Approximate values from a learned model for materials that may not exist (not first-principles results)

Crystal	Symmetry	Case	Functional	Remark	Result
In0.375Ga0.625As0.8125Sb0.1875/In0.6875Al0.3125As heterostructure on InP(001)	-	-	ML-HSE06 + SOC	this method failed a lab check	electron barrier from the first layer into the second 0.19 eV
F in Ir at 600 K	-	-	ML-r2SCAN meta-GGA	-	free energy of segregation to grain boundaries -1.54 eV
P63/m LaBr3(10-10) on P6322 BaAl2O4(10-10), fit 2	-	-	ML-r2SCAN+rVV10 with HSE06 band edges	-	valence offset (film less substrate) 0.61 eV
MgS0.9375Se0.0625/GaAs0.5P0.5 heterostructure on GaAs(001)	-	-	ML-HSE06 + SOC	this method failed a lab check	electron barrier from the first layer into the second -0.25 eV
CaMgAs2O7	P21/c	(10-4) surface	ML-r2SCAN meta-GGA	-	ionization energy 7.48 eV
La2CaC4	P-4m2	-	ML-r2SCAN meta-GGA	-	formation energy -0.22 eV per atom
Na15ZnGe7O20(O2)2	P1	-	ML-HSE06 hybrid DFT	-	formation energy -1.69 eV per atom
MgAl2SnP4	I-42m	nickel dopant on a magnesium site (NiMg)	ML-r2SCAN with HSE06 band edges	further charges may be stable	transition level above valence band (+1/0) 0.35 eV
Y6CSe5	C2/m	-	ML-r2SCAN meta-GGA	-	formation energy -1.85 eV per atom
Ca2GaPbN	P21/m	-	ML-r2SCAN meta-GGA	-	predicted band gap 0.00 eV
V3CrMn2	P4/mmm	-	ML-r2SCAN meta-GGA	-	plasma frequency 4.13 eV
(11-20)-oriented Sn2Mo3 surface	R-3m	-	ML-r2SCAN meta-GGA	-	surface energy 1.39 J/m²
LiCd2InSe4	Pmn21	Li on Se's site	ML-HSE06 hybrid DFT	further charges may be stable	transition level above valence band (0/-1) 1.98 eV
(111)-oriented YScNb2Co2Ni2 surface	Fm-3m	-	ML-r2SCAN+rVV10	-	work function 3.06 eV
crystalline Tl3VC4 on an amorphous HfO2 substrate, with 2 interfacial O atoms per nm²	-	-	ML-r2SCAN meta-GGA	a learned potential made the glass	unrelaxed work of separation 1.96 J/m²
(010)-oriented BaCo2Zn surface	Pmma	-	ML-r2SCAN meta-GGA	-	work function 2.49 eV
Cu2MgTiS4	I-42m	vanadium dopant on a titanium site	ML-HSE06 hybrid DFT	further charges may be stable	transition level above valence band (+1/0) 0.10 eV
Na/3C-SiC (110) interface	-	-	ML-r2SCAN with HSE06 band edges	this method failed a lab check	electron barrier 0.86 eV
KTa0.75Nb0.25O3/PbHf0.75Ti0.25O3 heterostructure on NdScO3(001)	-	-	an ML model of a dielectric-dependent hybrid + SOC	this method failed a lab check	hole barrier from the first layer into the second -0.92 eV
Ir2Au2Mg3	C2/m	-	ML-r2SCAN meta-GGA	-	shear modulus 48.6 GPa
K2Mn3F8	C2/m	-	ML-r2SCAN+U and HSE06	-	static dielectric constant 5.91
C5H6N3Br	P-1	-	ML-r2SCAN+rVV10	-	hole mass 5.2 m_e
AgMgAlS3	Cc	C on S's site	an ML model of the study of a defect (r2SCAN+rVV10, against HSE06's band edges, with one trapped carrier's self-interaction removed)	further charges may be stable	defect's formation energy in mid-gap, under the growth that favours it 4.17 eV
Mg12Zn4Sb7AsN24	Amm2	-	ML-r2SCAN+rVV10	-	hole mass 1.84 m_e
Sr5Pt2O9	P321	vacancy on the strontium sublattice (VSr), in the growth regime where the defect forms most readily	ML-r2SCAN with HSE06 band edges	further charges may be stable	formation energy with Fermi level in mid gap -0.06 eV
(001)-oriented Fe3Sn surface	P4/mmm	-	ML-RPBE	-	adsorption energy of C by RPBE 1.90 eV
largely disordered HfNi on an amorphous Al2O3 substrate, with 7 interfacial O atoms per nm²	-	-	ML-r2SCAN meta-GGA	a learned potential made the glass	unrelaxed work of separation 3.50 J/m²
K4CdNp3O12	Im-3m	-	ML-HSE06 hybrid DFT	-	predicted band gap 3.49 eV
Se in Cu at 400 K	-	-	ML-r2SCAN meta-GGA	-	free energy of segregation to grain boundaries -0.86 eV
amorphous In36Sn33Al24Ga7 oxide	-	-	ML-r2SCAN+rVV10	a learned potential made the glass	formation energy -2.10 eV/atom
(111)-oriented Gd3CuO6 surface	Ibca	-	ML-r2SCAN+U	-	ionization energy 5.74 eV
Mg7Zn4GeO12	P3m1	-	ML-r2SCAN meta-GGA	-	electron effective mass 0.55 electron masses